# Values estimated by a neural network for materials that may not exist

- Au2SeS2 [R3m]: ML-r2SCAN+rVV10 static k value 10.3
- Na6MnO4 [P6_3mc]: ML-r2SCAN+U and HSE06 static k value 8.6